Learned estimates of DFT results

Task: estimate the ML-r2SCAN result for SrMg3O8 in Cm.
Answer: mean phonon frequency 372 cm-1